Surrogate-model predictions

Within ML-predicted r2SCAN+rVV10, orthorhombic Sr2Si(010) covered by cubic Li3Sb(111) is found to have a work of separation of 0.91 J/m2.